Surrogate-model predictions

| Crystal | Space group | Case | Theory | Remark | Result |
|---|---|---|---|---|---|
| o-HfO2 | Pca21 | interstitial Co next to Si at a site normally held by Hf | ML-HSE06 | shallow levels aren't counted | -3/-4 charge-state transition energy above the VBM 6 eV |
| monoclinic ZrO2 | P21/c | nearest-neighbour pair of the S-on-O substitution and In at a site normally held by Zr | ML-predicted HSE06 | shallow levels aren't counted | transition level above valence band (+7/+5) 0.24 eV |